Estimates, from a fitted model

# ML-estimated band gap [eV]; ML-estimated volume per atom [Å³]; ML-estimated linear expansion coefficient [ppm/K]; ML-estimated enthalpy of formation [eV/atom]; ML-estimated bulk modulus [GPa]
Fe2 S4 Zn1 0.71, 18.2, 11, -0.69, 75
Zn2GaCu0.25Ag0.75S4 2.65, 20, 7.5, -0.83, 75
cubic RuS0.04Se1.96 (Pa-3) 0.88, 17.3, 9, -0.57, 160
Al2Ag2Bi2Se3Cl8 1.99, 27, 19, -1.05, 25
Na2MnSi2Se6 2.35, 26, 17, -0.87, 27
Cs1 Hg1 Te3 Y1 1.75, 37, 21, -1.12, 21
Ba0.6Ca2.4SbN 1.24, 25, 13, -1.17, 54
CrCl2.8Br0.2 2.07, 22, 22, -1.41, 22
orthorhombic GeS0.44Se0.56 (Pnma) 1.34, 22, 14, -0.32, 39
Gd1 H1 O2 5.68, 11.4, 12, -2.83, 100
tetragonal Al1 Cu1 Hg2 O4 (I-4) 1.41, 13.5, 6.5, -1.38, 110
Mg6O0.25S4.75Se 4.70, 18.1, 16, -1.74, 73
Bi19 O31 Rb5 2.76, 18.6, 18, -1.34, 34
SrCoMo3O8 1.05, 11.6, 9, -2.18, 150
Li0.46Zn0.54Ge1.5Ga0.5N3 3.34, 11.5, 5.9, -0.49, 150
Ba2 Ga1 La1 Te5 1.15, 36, 15, -1.51, 32
CdCu2Sn0.97V0.03Se4 0.96, 24, 8, -0.44, 59
Ag1 Hf2 Sb1 Se6 1.05, 25, 12, -0.93, 43
CsScHgS3 2.75, 26, 17, -1.42, 35
K1 O5 Ti1 V1 2.42, 14.3, 11, -2.77, 71
In0.4Ga1.6HgS4 2.74, 23, 8.0, -0.71, 46
Ca1 Ga1 O5 Sb1 4.20, 12.6, 8, -2.36, 120
Gd0.88Sc1.12Se3 1.19, 24, 13, -1.99, 69
CsTmO2 4.82, 18.0, 13, -3.03, 90